# Estimates from a network trained on simulations for known or invented materials (not simulated directly)

GaN(10-10) [P6₃mc]/InGaAs₂(100) [P-4m2] [zincblende (110)] heterostructure by ML-r²SCAN+rVV10 with HSE06 band edges => hole barrier from GaN into InGaAs₂ -1.59 eV